{"compound": "tetragonal Si2MnAu", "space_group": "P4mm, no. 99", "method": "ML-r2SCAN", "predicted band gap [eV]": 0.0}
{"compound": "tetragonal SrF2", "space_group": "I41/amd, no. 141", "system": "F vacancy hopping, ion charge: -1, path: the easiest", "method": "ML-HSE06 on a learned potential's paths", "migration barrier E_m [eV]": 0.2}